Output of a DFT surrogate for materials that may not exist (not simulated directly).

[ML-r2SCAN+rVV10] KZnAsO4 (space group I-4), (301) surface: surface energy γ = 0.70 J/m^2
[ML-r2SCANh] KNa11CrTa3O16 (space group Cm), neutral O vacancy, O-rich: ΔE_f = 2.99 eV
[ML-r2SCANh] NaCaPO4 (space group P2_1, monoclinic) (remark: without LO-TO splitting): highest optical phonon frequency at Γ = 1118 cm⁻¹
[ML-HSE06] YGa8V7O24 (space group P-3m1, trigonal): optical permittivity ε_opt = 4.48